Estimates, from a fitted model

# ML-estimated direct gap [electron-volts]; ML-estimated bulk modulus [GPa]; ML-estimated band gap energy [eV]; ML-estimated Young's modulus [GPa]
Cd2 Na2 S3 2.79 35.9 2.68 43
Cs0.95Rb0.05PrS2 (R-3m) 3.53 41.3 3.51 60
Dy1 P2 S2 1.58 59 1.23 90
SnS1.6Se0.4 2.36 31.7 1.91 52
La0.29Bi1.71S3 1.35 47.7 0.91 57
Dy3H3C6N8 4.48 76 3.97 80
In1.2Ga0.8O3 3.89 193 3.33 210
O4P0.06V0.94Y 4.38 134 3.72 140